Neural-network predictions.

ML-GGA-PBEsol run on Co2FeRh2RuSc2 (P4/mmm, #123) finished: ρ(300 K) = 16.9 μΩ cm
ML-r²SCAN run on Cs2Mo9RbS9 (P63/m, #176) finished: ρ(300 K) = 139 μΩ cm
ML-r²SCAN run on Bi3CuO (Cmcm) finished: ρ(300 K) = 68 μΩ cm
ML-r²SCAN run on Al2HfMg (P4/mmm, #123) finished: ρ(300 K) = 9.0 μΩ cm
ML-r²SCAN run on Sc3Ga7Co3 (Cm) finished: ρ(300 K) = 54 μΩ cm
ML-r²SCAN run on In3NiSc12 (P4/mmm, #123) finished: ρ(300 K) = 97 μΩ cm
ML-r²SCAN run on CaIn2 (P4/mbm, #127) finished: ρ(300 K) = 20.5 μΩ cm
ML-GGA-PBEsol run on Ba3Zn4 (I4/mmm, #139) finished: ρ(300 K) = 81 μΩ cm
ML-r²SCAN run on IrTm3 (Pnma, #62) finished: ρ(300 K) = 138 μΩ cm
ML-r²SCAN run on B6LiNb2 (P6/mmm, #191) finished: ρ(300 K) = 11.8 μΩ cm
ML-r²SCAN run on GeSnZn5 (P4/mmm, #123) finished: ρ(300 K) = 14.1 μΩ cm
ML-PBEsol+SOC run on Ag2Nb9Sb7Te9Zr2 (P4mm, #99) finished: ρ(300 K) = 52 μΩ cm
ML-GGA-PBEsol run on CrSbSe2 (R-3m) finished: ρ(300 K) = 29.3 μΩ cm
ML-GGA-PBEsol run on GeScTi (P4/nmm, #129) finished: ρ(300 K) = 43.7 μΩ cm
ML-r²SCAN run on In28Pt7VY35Zr (Pmmm, #47) finished: ρ(300 K) = 90 μΩ cm
ML-GGA-PBEsol run on Rh2RuTe4 (C2/m, #12) finished: ρ(300 K) = 50 μΩ cm